{"formula": "amorphous Hf₀.₉P₀.₁O₂.₀₅–4H-SiC interface", "xc": "ML-r2SCAN with hybrid band edges", "remark": "a learned potential made the glass; this method failed a lab check", "CBO (Hf₀.₉P₀.₁O₂.₀₅ relative to 4H-SiC) [eV]": 1.18}
{"formula": "amorphous Si0.7Lu0.3O1.35N0.34 on monolayer WSe2", "xc": "ML-r2SCAN with hybrid band edges", "remark": "a learned potential made the glass; this method failed a lab check", "CBO (Si₀.₇Lu₀.₃O₁.₃₅N₀.₃₄ relative to WSe₂) [eV]": 1.85}
{"formula": "amorphous Si₀.₉In₀.₁O₀.₄₃N₁.₀₁–single-layer MoS₂ interface", "xc": "ML-r2SCAN with hybrid band edges", "remark": "a learned potential made the glass; this method failed a lab check", "CBO (Si₀.₉In₀.₁O₀.₄₃N₁.₀₁ relative to MoS₂) [eV]": 1.64}
{"formula": "amorphous Ta₂S₅–GaP interface", "xc": "ML-r2SCAN with hybrid band edges", "remark": "a learned potential made the glass; this method failed a lab check", "CBO (Ta₂S₅ relative to GaP) [eV]": 0.54}
{"formula": "amorphous SiZnO3 on GaN", "xc": "ML-r2SCAN with hybrid band edges", "remark": "a learned potential made the glass; this method failed a lab check", "CBO (SiZnO₃ relative to GaN) [eV]": 1.89}
{"formula": "amorphous Zr₀.₆Hf₀.₄O₁.₇₁N₀.₁₉–GaN interface", "xc": "ML-r2SCAN with hybrid band edges", "remark": "a learned potential made the glass; this method failed a lab check", "CBO (Zr₀.₆Hf₀.₄O₁.₇₁N₀.₁₉ relative to GaN) [eV]": 1.20}
{"formula": "amorphous La0.8Ba0.2O1.4 on Si", "xc": "ML-r2SCAN with hybrid band edges", "remark": "a learned potential made the glass; this method failed a lab check", "CBO (La₀.₈Ba₀.₂O₁.₄ relative to Si) [eV]": 1.50}
{"formula": "amorphous Dy₀.₆Hf₀.₄O₁.₇–4H-SiC interface", "xc": "ML-r2SCAN with hybrid band edges", "remark": "a learned potential made the glass; this method failed a lab check; 4f levels left out", "CBO (Dy₀.₆Hf₀.₄O₁.₇ relative to 4H-SiC) [eV]": 0.30}
{"formula": "amorphous Hf₂Y₂O₇–Si₃Ge interface", "xc": "ML-r2SCAN with hybrid band edges", "remark": "a learned potential made the glass; this method failed a lab check", "CBO (Hf₂Y₂O₇ relative to Si₃Ge) [eV]": 1.93}
{"formula": "amorphous ZrₓSe₁₋ₓO₂ (x = 0.8)–4H-SiC interface", "xc": "ML-r2SCAN with hybrid band edges", "remark": "a learned potential made the glass; this method failed a lab check", "CBO (Zr₀.₈Se₀.₂O₂ relative to 4H-SiC) [eV]": 0.37}
{"formula": "amorphous Ti₀.₈Nd₀.₂O₁.₉–single-layer MoS₂ interface", "xc": "ML-r2SCAN with hybrid band edges", "remark": "a learned potential made the glass; this method failed a lab check; 4f levels left out", "CBO (Ti₀.₈Nd₀.₂O₁.₉ relative to MoS₂) [eV]": 1.07}
{"formula": "amorphous Y0.9Si0.1O1.33N0.15 on GaN", "xc": "ML-r2SCAN with hybrid band edges", "remark": "a learned potential made the glass; this method failed a lab check", "CBO (Y₀.₉Si₀.₁O₁.₃₃N₀.₁₅ relative to GaN) [eV]": 1.56}
{"formula": "amorphous YO₁.₂₉N₀.₁₄–3C-SiC interface", "xc": "ML-r2SCAN with hybrid band edges", "remark": "a learned potential made the glass; this method failed a lab check", "CBO (Y₁O₁.₂₉N₀.₁₄ relative to 3C-SiC) [eV]": 2.17}
{"formula": "amorphous Hf₀.₈Ga₀.₂O₁.₉–4H-SiC interface", "xc": "ML-r2SCAN with hybrid band edges", "remark": "a learned potential made the glass; this method failed a lab check", "CBO (Hf₀.₈Ga₀.₂O₁.₉ relative to 4H-SiC) [eV]": 0.74}
{"formula": "amorphous Be₀.₈Hf₀.₂O₁.₂–4H-SiC interface", "xc": "ML-r2SCAN with hybrid band edges", "remark": "a learned potential made the glass; this method failed a lab check", "CBO (Be₀.₈Hf₀.₂O₁.₂ relative to 4H-SiC) [eV]": 1.60}
{"formula": "amorphous Ga₀.₈Ge₀.₂O₁.₆–4H-SiC interface", "xc": "ML-r2SCAN with hybrid band edges", "remark": "a learned potential made the glass; this method failed a lab check", "CBO (Ga₀.₈Ge₀.₂O₁.₆ relative to 4H-SiC) [eV]": -0.82}
{"formula": "amorphous Tm0.7Hf0.3O1.65 on 3C-SiC", "xc": "ML-r2SCAN with hybrid band edges", "remark": "a learned potential made the glass; this method failed a lab check; 4f levels left out", "CBO (Tm₀.₇Hf₀.₃O₁.₆₅ relative to 3C-SiC) [eV]": 2.84}
{"formula": "amorphous TiₓSi₁₋ₓO₂ (x = 0.7)–Si interface", "xc": "ML-r2SCAN with hybrid band edges", "remark": "a learned potential made the glass; this method failed a lab check", "CBO (Ti₀.₇Si₀.₃O₂ relative to Si) [eV]": 0.53}
{"formula": "amorphous Ge₀.₆B₀.₄O₁.₈–Si interface", "xc": "ML-r2SCAN with hybrid band edges", "remark": "a learned potential made the glass; this method failed a lab check", "CBO (Ge₀.₆B₀.₄O₁.₈ relative to Si) [eV]": 1.62}
{"formula": "amorphous B₀.₈Ga₀.₂O₁.₅–4H-SiC interface", "xc": "ML-r2SCAN with hybrid band edges", "remark": "a learned potential made the glass; this method failed a lab check", "CBO (B₀.₈Ga₀.₂O₁.₅ relative to 4H-SiC) [eV]": 2.15}
{"formula": "amorphous Pr2O3 on 4H-SiC", "xc": "ML-r2SCAN with hybrid band edges", "remark": "a learned potential made the glass; this method failed a lab check; 4f levels left out", "CBO (Pr₂O₃ relative to 4H-SiC) [eV]": -0.29}
{"formula": "amorphous YTaO₄–single-layer MoS₂ interface", "xc": "ML-r2SCAN with hybrid band edges", "remark": "a learned potential made the glass; this method failed a lab check", "CBO (YTaO₄ relative to MoS₂) [eV]": 2.20}
{"formula": "amorphous Al0.9B0.1O1.5 on GaN", "xc": "ML-r2SCAN with hybrid band edges", "remark": "a learned potential made the glass; this method failed a lab check", "CBO (Al₀.₉B₀.₁O₁.₅ relative to GaN) [eV]": 2.82}
{"formula": "amorphous Mn₀.₉B₀.₁O₁.₀₅–GaN interface", "xc": "ML-r2SCAN with hybrid band edges", "remark": "a learned potential made the glass; this method failed a lab check", "CBO (Mn₀.₉B₀.₁O₁.₀₅ relative to GaN) [eV]": 0.82}